Learned estimates of DFT results for possibly hypothetical materials.

Calculations on monoclinic BaMnSe2 (space group P21/c) with ML-r²SCAN+rVV10 yield a vibrational free energy (200 K) of -10.1 meV/atom.

With ML-r²SCAN, we obtain for Sr2GeO4 (space group Fddd) a vibrational free energy (200 K) of 44.6 meV/atom.

Calculations on triclinic Ag2CuPdBr6 (space group P1) with ML-r²SCAN+rVV10 yield a vibrational free energy (200 K) of -22.5 meV/atom.

With ML-r²SCAN, we obtain for Al7InGa24As32 (space group P-43m) a vibrational free energy (200 K) of 13.8 meV/atom.

With ML-r²SCAN, we obtain for monoclinic Li3BiO4 (space group P2/c) a vibrational free energy (200 K) of 53.3 meV/atom.

Calculations on orthorhombic Y3C2 (space group Amm2) with ML-r²SCAN+rVV10 yield a vibrational free energy (200 K) of 32.1 meV/atom.

Calculations on monoclinic Co3Si2Ni3Sn (space group P2/m) with ML-r²SCAN yield a vibrational free energy (200 K) of 25.3 meV/atom.

Calculations on rhombohedral ZnZrTe3 (space group R-3) with ML-r²SCAN yield a vibrational free energy (200 K) of -15.9 meV/atom.